Neural-network predictions for materials that may not exist.

(01-12)-oriented Ca2N2Y surface in R-3m, rhombohedral
functional: ML-DFT (r2SCAN)
CO adsorption energy (r2SCAN): -1.63 eV

B6Cu4O12S in I-43m, cubic
functional: ML-DFT (r2SCAN)
effective mass of a hole (m*h): 9.0 m_e

(1 0 5)-oriented GeOsSm surface in I4/mmm, tetragonal
functional: ML-DFT (r2SCAN)
electron work function: 3.58 eV

O25Sb3Se3Sn3Y10 in Cmmm, orthorhombic
functional: ML-DFT (r2SCAN)
unscreened plasma frequency: 1.30 eV

CaCd3S4 in C2, monoclinic
functional: ML-r2SCAN+rVV10
conduction-band effective mass: 0.255 m_e

diamond (111) covered by Ru
functional: ML-DFT (r2SCAN)
interface energy E_int: 3.90 J/m²

BiInMg in F-43m, cubic
functional: ML-hybrid DFT (HSE06)
predicted band gap: 0.00 eV

O5TaV in P4/n, tetragonal, S substituting for O (S_O)
functional: ML-hybrid DFT (HSE06)
remark: further charges may be stable
transition level ε(+/0) measured from the VBM: 2.03 eV

I4/mcm Fe2B(001) on F-43m ZnSe(110)
functional: ML-r2SCAN+rVV10
remark: this method failed a lab check
ideal work of separation (W_sep): 1.59 J/m²

β-Ga2O3/β-Al1.25In0.5Ga0.25O3 heterojunction, coherently strained to (001)-oriented β-Al1.25In0.25Ga0.5O3
functional: an ML model of a dielectric-dependent hybrid+SOC
remark: this method failed a lab check
band offset VBM(first layer) − VBM(second layer): 0.04 eV

Cs2O8SiY2Zn2 in Cc, monoclinic, at 300 kelvin
functional: ML-DFT (r2SCAN)
κL (isotopically pure): 1.45 W/(m·K)

Ca2OSe in P4/nmm, tetragonal
functional: ML-DFT (r2SCAN)
direction-averaged coefficient of linear thermal expansion (CLTE) at room temperature: 14.0 ppm/K